At the ML-DFT-HSE06 level, VS2O7 in P-1 shows a predicted band gap of 3.06 eV.
According to ML-DFT-HSE06, CuGa2RhS5 in P21/m has a predicted band gap of 1.74 eV.
At the ML-DFT-HSE06 level, Fr2CdCl5 in I4mm shows a predicted band gap of 1.10 eV.
According to ML-DFT-HSE06, CsCdInS3 in Cmcm has a predicted band gap of 2.56 eV.
At the ML-DFT-HSE06 level, LuSiBO5 in P21/c shows a predicted band gap of 7.38 eV.
According to ML-GW (G0W0 from r2SCAN), Hf2CoRhSb2 in Pm has a predicted band gap of 1.18 eV.
At the ML-DFT-HSE06 level, Ge2SeO in P21/m shows a predicted band gap of 1.62 eV.
At the ML-GW (G0W0 from r2SCAN) level, La6WO12 in R-3 shows a predicted band gap of 5.10 eV.
At the ML-GW (G0W0 from r2SCAN) level, CeHf3O8 in P1 shows a predicted band gap of 3.99 eV.
According to ML-DFT-HSE06, CeGdF6 in Immm has a predicted band gap of 4.71 eV.
According to ML-DFT-HSE06, Gd2Fe3O7 in Pnnm has a predicted band gap of 1.41 eV.
According to ML-DFT-HSE06, Ag3Sc2(VO4)3 in Ia-3d has a predicted band gap of 3.45 eV.